Calculated results with some random noise added

compound & symmetry & system & theory & remark & result \\
\hline
wurtzite GaN & P63mc & O_N substitution next to substitutional silicon on the gallium sublattice & approximate HSE06 & - & charge-neutral pair binding energy -0.57 eV \\
diamond cubic Si & Fd-3m & complex of a Sn_Si substitution and zinc substituting for silicon & approximate HSE06 & - & binding energy (positive if they attract) (Sn_Si(0) + Zn_Si(-2) → Sn_Si–Zn_Si(-2)) -0.36 eV \\
zinc-blende AlAs & - & complex of a vacancy on the As sublattice and the Si-on-Al substitution at nearest-neighbour separation & approximate HSE06 & Si_Al–v_As can rearrange into a lower defect & energy of the +2/0 transition above the valence band top 1.25 eV \\
bulk hexagonal BN & - & Zr interstitial carrying total charge +2, unpaired electrons: 2 & approximate r2SCAN & - & migration barrier (within the (0 0 1) plane) 0.42 eV \\
MgO & Fm-3m & S_O bound to a nearest-neighbour O vacancy, q = 0, rock-salt & approximate HSE06 & - & kinetic barrier to long-range diffusion (in all three dimensions) 5.28 eV \\
CaF2 & Fm-3m & interstitially diffusing Si with charge +4, fluorite-type & approximate r2SCAN & 8 of the search's elastic bands or relaxations gave no result, which could hide a lower path; r2SCAN's barrier changed by -0.53 eV from the smaller supercell to the larger, so it may not be converged in the cell's size; Not every hop of the path was converged in the final supercell; The lowest form's or the saddle's largest moves, in the smaller cell and then in HSE06, add up to over 0.8 Å, so HSE06's value is less sure & migration enthalpy (in all three dimensions) 1.86 eV \\
zircon, ZrSiO4 & - & Cl(i) with charge +1 & approximate HSE06 & - & kinetic barrier to long-range diffusion (along [0 0 1]) 0.09 eV \\
alpha-Al2O3 & - & C_O-Mg_Al pair & approximate HSE06 & - & binding energy of the pair in charge state 0 0 eV \\
Hf0.5Zr0.5O2 in hafnia's polar orthorhombic form, with Hf and Zr in alternate (001) planes & - & F on O's site next to interstitial O & approximate HSE06 & the host may rearrange around F_O–O_i(-3) & binding energy (positive if they attract) (F_O(-1) + O_i(-2) → F_O–O_i(-3)) 1.1 eV \\
monoclinic ZrO2 & - & strontium on the zirconium site beside a fluorine atom occupying an oxygen site & approximate HSE06 & the host may rearrange around F_O–Sr_Zr(+1) & +1/-1 thermodynamic level (from VBM) 1.09 eV \\
anatase TiO2 & - & interstitial H with an extra H atom between lattice sites as its nearest neighbour & approximate HSE06 & - & binding energy (positive if they attract) (H_i(+1) + H_i(+1) → H_i–H_i(+2)) -0.15 eV \\
4H-SiC & - & 1NN complex of one B atom in place of a host C atom with a vacant Si site & approximate HSE06 & B_C–v_Si(-2) can rearrange into a lower defect; B_C–v_Si can rearrange into a lower defect; v_Si can rearrange into a lower defect & energy lowering upon pairing, B_C(-1) + v_Si(-1) → B_C–v_Si(-2) 0.16 eV \\
wurtzite AlN & - & Si_Al-V_N pair & approximate HSE06 & Si_Al–v_N(+4) may not be converged & energy lowering upon pairing, Si_Al(+1) + v_N(+3) → Si_Al–v_N(+4) -1.95 eV \\
m-HfO2 & - & Ta substituting for Hf immediately neighbouring the In_Hf substitutional defect & approximate HSE06 & - & transition level for 0/-1 relative to the VBM 5.18 eV \\
zinc-blende SiGe & F-43m & P_Si-Sb_Si complex, an ordered alloy & approximate HSE06 & P_Si(+1) can rearrange into a lower defect & binding energy (positive if they attract) (P_Si(+1) + Sb_Si(+1) → P_Si–Sb_Si(+2)) -0.44 eV \\
alpha-quartz SiO2 & P3221 & single H interstitial next to the P_Si substitutional defect & approximate HSE06 & the host may rearrange around P_Si–H_i(-2) & 0/-2 charge-state transition energy above the VBM 7.37 eV \\
bixbyite Sc2O3 & - & Si_Sc substitution next to substitutional Si on the Sc sublattice & approximate HSE06 & - & 0/-2 thermodynamic level (from VBM) 4.93 eV \\
InGaZnO4 & P2/m & Hf_In-V_Zn complex, an ordered alloy & approximate HSE06 & - & pair binding energy (Hf_In(+1) + v_Zn(-2) → Hf_In–v_Zn(-1)) 1.04 eV \\
bulk 2H-MoS2 & - & one Re atom in place of a host Mo atom with C substituting for S as its nearest neighbour & approximate HSE06 & the donor level of Re_Mo is probably too deep & binding energy for C_S(-1) + Re_Mo(+1) → C_S–Re_Mo(0) 0.6 eV \\
monoclinic Ga2O3 & - & Al on Ga's site next to Fe on Ga's site & approximate HSE06 & - & +1/0 level below the conduction band minimum 3.71 eV \\
zinc-blende GaP & F-43m & nearest-neighbor pair of an extra, interstitial H atom and the P vacancy & approximate HSE06 & v_P–H_i can rearrange into a lower defect; v_P can rearrange into a lower defect & reaction energy gain for v_P(+1) + H_i(+1) → v_P–H_i(+2) 1.76 eV \\
zinc-blende GaAs & - & nearest-neighbour configuration of a single O atom replacing As and one B atom in place of a host Ga atom & approximate HSE06 & - & complex binding energy, B_Ga(0) + O_As(+1) → B_Ga–O_As(+1) 0.04 eV \\
hafnon, HfSiO4 & - & nearest-neighbour pair of one La atom in place of a host Hf atom and B occupying one Si site & approximate HSE06 & - & energy lowering upon pairing, B_Si(-1) + La_Hf(-1) → B_Si–La_Hf(-2) -0.12 eV \\
bulk 2H-WSe2 & - & Ca on interstitial sites [+2] & approximate r2SCAN & r2SCAN's barrier changed by -0.26 eV from the smaller supercell to the larger, so it may not be converged in the cell's size & migration barrier (within the (0 0 1) plane) 0.88 eV \\